Estimated by a model fitted to DFT

When B on the La sublattice next to the Mg-on-La substitution in hexagonal La2O3 in P-3m1 is calculated with ML-estimated HSE06 (remark: shallow levels aren't counted), the +2/+1 thermodynamic level (from VBM) is 0.71 eV.
We ran estimated HSE06 on a complex of Na at a Si site and a N atom at an interstitial site in orthorhombic Si2N2O (remark: shallow levels aren't counted) and found that its 0/-1 level relative to the VBM is 1.66 eV.
We ran estimated HSE06 on S_int, q = +2 in BeO (wurtzite) and found that its kinetic barrier to long-range diffusion is 1.92 eV.
We ran surrogate HSE06 on a W atom occupying a Ga site beside Be at a Ga site in beta-Ga2O3 in C2/m (remark: shallow levels aren't counted) and found that its energy of the +1/0 transition above the valence band top is 2.85 eV.